The numbers that follow are not calculations or measurements: all are machine-learned estimates of what the specified method would give. Some random noise has been added.

The estimated r2SCAN prediction for the minimum segregation energy (interface minus semiconductor interior, at the most favourable site) of an interface between PdGe and Ge(111) containing an interstitial O atom (remark: an idealized interface) is -0.44 eV.
If estimated r2SCAN is used for Al at a site normally held by Si at the boundary between Si(001) and a film of K (remark: an idealized interface), the resulting bulk-to-interface transfer energy (dopant energy at the best interface site minus that in the semiconductor) is -1.2 eV.
When the Ni interstitial at the amorphous Ta0.9Nb0.1O2.5/Si(001) interface (remark: an idealized interface; a learned potential made the glass) is treated with estimated r2SCAN, the solute segregation energy (energy with the dopant at its preferred interface site less that with it in the semiconductor) is 0.23 eV.
For the segregation energy (minimum dopant energy over interface sites minus its energy within the semiconductor) for one Zn atom in an interstitial position sitting between the ScNiSi (relaxed from COD 1523283) film and the Si(001) surface (remark: an idealized interface), the estimated r2SCAN value is -1.9 eV.
Estimated r2SCAN predicts the segregation energy (best interface site versus semiconductor bulk, negative values favour pile-up) for Fe at an interstitial site at the junction of Pt3Ga and Si(001) (remark: an idealized interface) to be -1.9 eV.
The estimated r2SCAN result for the minimum segregation energy (interface minus semiconductor interior, at the most favourable site) of amorphous Dy0.9Si0.1O1.55 on SiGe(001) with a single Zn atom replacing Si at the interface (remark: an idealized interface; a learned potential made the glass) is about -0.2 eV.
For the interface segregation energy for one Cr atom in an interstitial position sitting between the ReSi film and the SiGe(001) surface (remark: an idealized interface), the estimated r2SCAN value is about -1.6 eV.
The estimated r2SCAN prediction for the minimum segregation energy (interface minus semiconductor interior, at the most favourable site) of substitutional As on the Si site at the plane of contact between PtIn2 (relaxed from COD 9009697) and Si(001) (remark: an idealized interface) is -0.9 eV.
The estimated r2SCAN data give the dopant segregation energy (best interface site relative to the semiconductor interior, negative if the interface is preferred) for an interstitial S atom at the interface between Nb3Ga and Si(111) (remark: an idealized interface) as -2.43 eV.
The best-site segregation energy (interface minus semiconductor interior) obtained with estimated r2SCAN for an interface between Ni2Ge and Si(110) containing an interstitial Sc atom (remark: an idealized interface) is about -2.60 eV.
Applied to N substituting for Si at an interface site in the Hf5Ge3/SiGe(110) stack (remark: an idealized interface), estimated r2SCAN gives the interface segregation energy (lowest-energy interface site minus semiconductor bulk site) as -4.89 eV.
We consider substitutional Al on the Si site placed at the LaPd3-on-SiGe(001) interface (remark: an idealized interface), for which the estimated r2SCAN interfacial segregation energy is about -0.79 eV.
Note on Y2In on Si(111) with the Mo interstitial at the interface (remark: an idealized interface): segregation energy (energy change on moving the dopant from inside the semiconductor to its most stable interface site) with estimated r2SCAN is -1.4 eV.
We consider an interface between PtIn2 and Si(001) containing the Ru_i defect (remark: an idealized interface), for which the estimated r2SCAN segregation energy (final minus initial energy as the dopant leaves the semiconductor interior for the best interface site) is -1.7 eV.
In the estimated r2SCAN description of one Cr atom in an interstitial position placed at the MoN-on-Si(110) interface (remark: an idealized interface), the dopant segregation energy is -1.2 eV.
Estimated r2SCAN predicts the energy of segregation (dopant at the optimal interface site minus dopant in the semiconductor) for substitutional In on the Si site at the NbN/Si(001) interface (remark: an idealized interface) to be -1.5 eV.
Density functional theory with estimated r2SCAN puts the segregation energy (best interface site versus semiconductor bulk, negative values favour pile-up) for the Rh2Si (Co2Si type)/SiGe(001) interface with As on a host lattice site (remark: an idealized interface) at -1.3 eV.
Evaluating the dopant segregation energy (best interface site relative to the semiconductor interior, negative if the interface is preferred) for an interface between Yb3Ge5 and Si(111) containing one vanadium atom in an interstitial position (remark: an idealized interface) with estimated r2SCAN gives about -0.6 eV.
